Surrogate-model predictions

Calculations on a nearest-neighbor pair of W substituting for Hf and a La_Hf substitution in polar orthorhombic HfO2 with estimated HSE06 yield an association energy for La_Hf(-1) + W_Hf(+1) → La_Hf–W_Hf(0) of 0.4 eV. With ML-estimated HSE06, we obtain for the S_P substitutional defect and Na at an interstitial site on neighbouring sites in zinc-blende InP an energy lowering upon pairing, S_P(+1) + Na_i(+1) → S_P–Na_i(+2) of -0.42 eV. With ML-HSE06, we obtain for the B-on-Si substitution as a nearest neighbour of Sb substituting for C in 4H-SiC [P63mc] (remark: shallow levels aren't counted) a +1/0 charge-state transition energy above the VBM of 0.67 eV. Calculations on a germanium atom occupying a gallium site paired with a Se_As substitution in cubic GaAs with estimated HSE06 yield a pair binding energy for a Fermi level at the conduction band's bottom of 0.07 eV. Calculations on one W atom in place of a host Hf atom directly beside the Ge_Hf substitutional defect in Hf0.5Zr0.5O2 in hafnia's polar orthorhombic form, with Hf and Zr in alternate (001) planes with ML-predicted HSE06 (remark: shallow levels aren't counted) yield a transition level for +2/+1 relative to the VBM of 3.26 eV. Calculations on Cl substituting for N next to the Cu interstitial in wurtzite GaN [P63mc] with ML-predicted HSE06 (remark: shallow levels aren't counted) yield a ε(+3/+1) − E_V of 2.04 eV. Calculations on the F_O-Li_Cu pair in cuprite (Cu2O) with surrogate HSE06 (remark: shallow levels aren't counted) yield a position of the +1/0 level above the VBM of 0.97 eV. Calculations on a single Fe interstitial in the first coordination shell of the Al-on-Mg substitution in rock-salt MgO with ML-HSE06 yield a pair binding energy (Al_Mg(+1) + Fe_i(+1) → Al_Mg–Fe_i(+2)) of -0.3 eV. With ML-HSE06, we obtain for the Ti-on-B substitution as a nearest neighbour of C on the B sublattice in cubic BN (remark: shallow levels aren't counted) a transition level above valence band (-1/-2) of 5.46 eV. Calculations on an Al_Ge substitution paired with a magnesium atom occupying a germanium site in diamond-cubic Ge [Fd-3m] with ML-HSE06 (remark: shallow levels aren't counted) yield a transition level for -2/-3 relative to the VBM of 0.57 eV. Calculations on Mn on Al's site next to S on N's site in wurtzite AlN with ML-predicted HSE06 (remark: shallow levels aren't counted) yield a 0/-1 level relative to the VBM of 5.4 eV. With surrogate HSE06, we obtain for interstitial C next to interstitial Ce in cubic CeO2 a fixed-charge binding energy for C_i(-2) + Ce_i(+1) → C_i–Ce_i(-1) of 1.53 eV.